Output of a DFT surrogate for known or invented materials.

When In0.4375Ga0.5625As/Zn0.9375Cd0.0625S0.25Te0.75, coherently strained to (001)-oriented GaSb is calculated with ML-HSE06 with spin–orbit coupling (remark: this method failed a lab check), the valence band discontinuity ΔEv (positive if higher in In0.4375Ga0.5625As) is 0.31 eV.

When In0.625Ga0.375As/InAs0.75Sb0.25, coherently strained to (001)-oriented InP is calculated with ML-HSE06 with spin–orbit coupling (remark: this method failed a lab check), the valence band discontinuity ΔEv (positive if higher in In0.625Ga0.375As) is -0.45 eV.

When Al0.5625Ga0.4375As0.875Sb0.125/Al0.1875Ga0.8125Sb, coherently strained to (001)-oriented GaSb is calculated with ML-HSE06 with spin–orbit coupling (remark: this method failed a lab check), the valence band discontinuity ΔEv (positive if higher in Al0.5625Ga0.4375As0.875Sb0.125) is -0.38 eV.

We ran ML-HSE06 with spin–orbit coupling on In0.8125Ga0.1875As0.3125P0.6875/Zn0.4375Mg0.5625Se, coherently strained to (001)-oriented GaP0.5Sb0.5 (remark: this method failed a lab check) and found that its valence band discontinuity ΔEv (positive if higher in In0.8125Ga0.1875As0.3125P0.6875) is 1.16 eV.

We ran ML-HSE06 with spin–orbit coupling on Cd0.25Mg0.75Se/Al0.4375Ga0.5625As0.3125Sb0.6875, coherently strained to (001)-oriented GaSb (remark: this method failed a lab check) and found that its valence band discontinuity ΔEv (positive if higher in Cd0.25Mg0.75Se) is -1.84 eV.

We ran ML-HSE06 with spin–orbit coupling on Al0.9375Ga0.0625As0.3125P0.6875/In0.4375Ga0.5625P, coherently strained to (001)-oriented GaAs (remark: this method failed a lab check) and found that its valence band discontinuity ΔEv (positive if higher in Al0.9375Ga0.0625As0.3125P0.6875) is -0.26 eV.

When Al0.75Ga0.25As0.875Sb0.125/In0.1875Ga0.8125As, coherently strained to (001)-oriented In0.125Ga0.875As is calculated with ML-HSE06 with spin–orbit coupling (remark: this method failed a lab check), the valence band discontinuity ΔEv (positive if higher in Al0.75Ga0.25As0.875Sb0.125) is -0.24 eV.

When Si0.65625Ge0.21875Sn0.125/Si0.21875Ge0.78125, coherently strained to (110)-oriented Si0.25Ge0.75 is calculated with ML-HSE06 with spin–orbit coupling (remark: this method failed a lab check), the valence band discontinuity ΔEv (positive if higher in Si0.65625Ge0.21875Sn0.125) is -0.12 eV.

We ran ML-HSE06 with spin–orbit coupling on Al0.875Ga0.125As0.3125Sb0.6875/In0.125Al0.3125Ga0.5625As0.5625Sb0.4375, coherently strained to (001)-oriented In0.25Ga0.75As (remark: this method failed a lab check) and found that its valence band discontinuity ΔEv (positive if higher in Al0.875Ga0.125As0.3125Sb0.6875) is -0.01 eV.

We ran ML-HSE06 with spin–orbit coupling on In0.625Ga0.375As/In0.625Al0.375As0.4375P0.5625, coherently strained to (001)-oriented InP (remark: this method failed a lab check) and found that its valence band discontinuity ΔEv (positive if higher in In0.625Ga0.375As) is 0.40 eV.

We ran ML-HSE06 with spin–orbit coupling on In0.1875Al0.625Ga0.1875As/Al0.375Ga0.625As0.75P0.25, coherently strained to (001)-oriented InP (remark: this method failed a lab check) and found that its valence band discontinuity ΔEv (positive if higher in In0.1875Al0.625Ga0.1875As) is -0.17 eV.

When Zn0.0625Mg0.9375S0.75Se0.25/Ge, coherently strained to (110)-oriented Ge is calculated with ML-HSE06 with spin–orbit coupling (remark: this method failed a lab check), the valence band discontinuity ΔEv (positive if higher in Zn0.0625Mg0.9375S0.75Se0.25) is -2.48 eV.

We ran ML-HSE06 with spin–orbit coupling on Si0.8125Ge0.1875/Si0.0625Ge0.9375, coherently strained to (001)-oriented Si0.9375Ge0.0625 (remark: this method failed a lab check) and found that its valence band discontinuity ΔEv (positive if higher in Si0.8125Ge0.1875) is -0.79 eV.

We ran ML-HSE06 with spin–orbit coupling on GaAs0.1875Sb0.8125/In0.3125Al0.375Ga0.3125As, coherently strained to (110)-oriented Al0.5625Ga0.4375Sb (remark: this method failed a lab check) and found that its valence band discontinuity ΔEv (positive if higher in GaAs0.1875Sb0.8125) is 0.52 eV.

When In0.6875Ga0.3125P/Al0.8125Ga0.1875As on AlAs0.25P0.75(001) is calculated with ML-HSE06 with spin–orbit coupling (remark: this method failed a lab check), the valence band discontinuity ΔEv (positive if higher in In0.6875Ga0.3125P) is 0.05 eV.

We ran ML-HSE06 with spin–orbit coupling on Zn0.9375Cd0.0625S0.375Te0.625/InAs0.25P0.75, coherently strained to (110)-oriented In0.375Al0.625As (remark: this method failed a lab check) and found that its valence band discontinuity ΔEv (positive if higher in Zn0.9375Cd0.0625S0.375Te0.625) is -0.12 eV.